Crystal	Method	VBM of InP relative to Cu2ZnGeTe4 [eV]
cubic indium phosphide (100) grown on kesterite Cu2ZnGeTe4 (100), coincidence cell 2	ML-r2SCAN+rVV10 with HSE06 band edges	-0.86